* trigonal Rh2Mo [P-3m1]: ML-r2SCAN meta-GGA predicted VBM–CBM gap 0.00 eV
* triclinic LuWO4 (11-1) [P-1]: ML-r2SCAN meta-GGA valence band maximum below the vacuum level 4.91 eV
* Hf (0001)/ZrSiO4 (101) (zircon type) interface: ML-r²SCAN+rVV10 (remark: this method failed a lab check) W_sep 2.06 J m-2
* Ge–Al0.875Ga0.125P0.625Sb0.375 heterointerface grown on GaAs(001): ML-HSE06 with spin–orbit coupling (remark: this method failed a lab check) valence band lineup (first layer measured from the second layer) 0.68 eV
* 1L arsenene/HfN (100) interface: ML-r²SCAN+rVV10 unrelaxed work of separation W_sep 1.71 J m-2
* triclinic Cd4ZnBe3S8 [P1]: ML-r²SCAN+rVV10 bulk modulus K 77 GPa
* Al-Ti-O-N glass (cation ratio Al:Ti = 81:19, N/(N+O) = 0.71): ML-r²SCAN+rVV10 (remark: a learned potential made the glass) per-atom formation energy -1.92 eV/atom
* triclinic CaIr2(P2O7)2 [P-1]: ML-HSE06 hybrid DFT predicted VBM–CBM gap 3.64 eV
* PbTiO3–Ca0.5Pb0.5Sn0.25Ti0.75O3 heterointerface grown on SrTiO3(001): an ML model of a dielectric-dependent hybrid with spin–orbit coupling (remark: this method failed a lab check) valence band lineup (first layer measured from the second layer) -0.06 eV
* Be2CON2 [Fmm2], (100) surface, from the bulk band edges: ML-r2SCAN meta-GGA valence band maximum below the vacuum level 6.11 eV
* orthorhombic KLiO (102) [Pnma], from the bulk band edges: ML-HSE06 hybrid DFT valence band maximum below the vacuum level 3.52 eV
* a-SiO2/a-HfO2 interface with Be–Tl oxide interlayer (cation ratio 75:25): ML-r2SCAN meta-GGA (remark: a learned potential made the glass; this method failed a lab check; the HfO2 is largely crystalline) change in threshold voltage -0.296 V
* ZrO2 (11-1) (P21/c)/InSe (0001) (P-6m2): ML-r²SCAN+rVV10 with HSE06 band edges valence band lineup (film measured from the substrate) -2.04 eV
* As4Se3 [Pnma]: ML-HSE06+D3 predicted VBM–CBM gap 2.19 eV
* tetragonal VSO5 [P4/n]: ML-PBEsol+U static relative permittivity 8.1
* monoclinic Bi7Ge8MoTe20 [Cm]: ML-r²SCAN+rVV10 bulk modulus K 31.6 GPa
* orthorhombic CaSeO4 [Cmce]: ML-r2SCAN meta-GGA predicted VBM–CBM gap 4.53 eV
* tetragonal Cu7ZnAl2 (116) [I4/mmm]: ML-r2SCAN meta-GGA surface formation energy 1.44 J m-2
* La0.5Bi0.5LuO3/BaSnO3 on LaInO3(001): an ML model of a dielectric-dependent hybrid with spin–orbit coupling (remark: this method failed a lab check) valence band lineup (first layer measured from the second layer) 1.50 eV
* tetragonal Sr2Y3Mn12Al15Ga14 (001) [P4/mmm]: ML-r2SCAN meta-GGA workfunction 2.38 eV
* GaHfMgOx glass (Ga:Hf:Mg = 73:17:10): ML-r²SCAN+rVV10 (remark: a learned potential made the glass) mass per unit volume 5.92 g/cm3
* PdSn4/β-Ga2O3 (010): ML-r²SCAN with HSE06 band edges (remark: this method failed a lab check) n-type barrier height 0.85 eV
* orthorhombic Ni5SnO4(BO3)2 (100) [Pnma]: ML-r2SCAN meta-GGA surface formation energy 1.25 J m-2
* Cs3Ge8Bi [Imm2], Cs on Bi's site: ML-r²SCAN with HSE06 band edges (remark: further charges may be stable) (0/-) CTL above the VBM 0.75 eV
* triclinic CeHg2BiBr2O4 (010) [P-1], from the bulk band edges: ML-r2SCAN meta-GGA valence band maximum below the vacuum level 4.87 eV
* tetragonal Al4IBrF10 [P4/mmm]: ML-DD-RSH-CAM with spin-orbit coupling predicted VBM–CBM gap 7.11 eV
* SrHfO3–PbHf0.5Sn0.5O3 heterointerface grown on PbHf0.75Ti0.25O3(001): an ML model of a dielectric-dependent hybrid with spin–orbit coupling (remark: this method failed a lab check) conduction band lineup (second layer measured from the first layer) -1.87 eV
* MoC (11-20) (P-6m2)/Sb2Te3 (0001) (R-3m): ML-r²SCAN+rVV10 (remark: this method failed a lab check) W_sep 1.43 J m-2
* trigonal CaBaCdP2 [P3m1]: ML-r2SCAN meta-GGA ΔHf -1.11 eV/atom
* LaSF (101) (P4/nmm)/Rb2O (10-14) (R-3m): ML-r²SCAN+rVV10 with HSE06 band edges valence band lineup (film measured from the substrate) -1.14 eV
* As2Te3 (100) (C2/m)/Cu2CdSnTe4 (101) (I-42m): ML-r²SCAN+rVV10 (remark: this method failed a lab check) W_sep 0.28 J m-2
* LiY2Ti2O5S2 [Immm], (103) surface: ML-r2SCAN meta-GGA surface formation energy 0.86 J m-2